Estimates, from a fitted model

# ML-estimated hardness [GPa]; ML-estimated Young's modulus [GPa]
Ti0.9Mo0.1C, 31.2 472
TmAlIn3Ag, 2.60 88
Nb5O3, 9.5 295
HfZrCVN4, 17.2 300
ZrIn5, 1.52 78
Ti0.81Zr0.19C, 28.1 434
Mo0.02Nb0.98, 1.09 88
NiTeCl, 2.04 51
CeCr2Si2, 6.1 152
Zr0.04SnV0.96, 5.4 170
Hf0.25Zr0.75B2, 20.1 521
Na4SrP5ClO15, 2.78 63
Zr0.06Ti0.94, 2.49 114
Zr2SiC, 6.2 257
AlB2Mo2, 12.2 382
CrMnFeCoSn, 4.98 156
IrPTe, 13.9 265
YGe1.5Ga0.5Rh2, 6.8 181
Na3.85K0.15GeO4, 3.23 66
BaGa2Se6Si, 4.18 53
PTe5, 0.91 24.2
P4AlCo2Ge4, 8.7 195
cubic CaFe2Zn20 [Fd-3m], 5.2 124
Ba5As3O12F, 3.37 78
ZnCoPtMn, 4.18 161
TiSn, 4.84 137
TiZn1.26Ga1.74, 3.92 178
TaB12, 27.6 464
SrMn2InAs3, 3.17 73
VHg3, 1.25 69
As2CaEu, 2.90 70
Rh0.7824Re0.1956Ru0.026Pt0.006Cu0.006As, 7.9 193